Calculated results with some random noise added

[approximate HSE06] monoclinic HfO2, Nb_Hf-Sr_Hf complex (remark: the host may rearrange around Nb_Hf–Sr_Hf(+1)): transition level above valence band (+1/-1) = 1.42 eV
[approximate HSE06] silicon, complex of substitutional sulfur on the silicon sublattice and a Ni_i interstitial (remark: S_Si–Ni_i(-1) has rearranged away from the named sites; S_Si–Ni_i(-2) has rearranged away from the named sites; at or just beyond a band edge in HSE06): E(-1/-2) − E_VBM = 1.02 eV
[approximate HSE06] α-Al2O3, Ge on Al's site next to a vacancy of O (remark: Ge_Al–v_O can rearrange into a lower defect): ε(+1/0) − E_V = 6.11 eV
[approximate HSE06] 4H-SiC, Ge in place of one Si atom paired with a F_i interstitial: +1/-1 level, VBM-referenced = 1.18 eV
[approximate HSE06] β-Ga2O3, Cl_O-N_O complex (remark: Cl_O–N_O(+4) may not be converged): +4/+2 ionization level above the VBM = 0.5 eV
[approximate HSE06] monoclinic ZrO2, Cl on O's site next to Sr on Zr's site (remark: Cl_O–Sr_Zr(+1) has rearranged away from the named sites; the host may rearrange around Cl_O–Sr_Zr(+1)): position of the +1/-1 level above the VBM = 0.98 eV
[approximate HSE06] wurtzite GaN (P63mc), Si at a site normally held by Ga adjacent to one C atom in place of a host Ga atom (remark: at or just beyond a band edge in HSE06): position of the +1/0 level above the VBM = 3.5 eV
[approximate HSE06] ZB GaAs, Si replacing an As atom next to Si replacing an As atom: transition level for -1/-2 relative to the VBM = 0.86 eV